Task: estimate the ML-r2SCAN+D3 result for amorphous gallium-silicon-tellurium-sulfur (2 at.% Ga, 21 at.% Si, 31 at.% Te and 46 at.% S) (remark: a learned potential made the glass).
Answer: formation energy -0.35 eV/atom

Q: What does ML-DFT (r2SCAN) give for amorphous Si81Al10Sc9 oxide (remark: a learned potential made the glass)?
A: The formation energy is -2.98 eV/atom.

Task: estimate the ML-r2SCAN+D3 result for amorphous germanium-arsenic-tellurium (7 at.% Ge, 17 at.% As and 76 at.% Te) (remark: a learned potential made the glass).
Answer: formation energy 0.11 eV/atom

Q: What does ML-DFT (r2SCAN) give for amorphous Si63Ta27La10 oxide (remark: a learned potential made the glass)?
A: The formation energy is -3.01 eV/atom.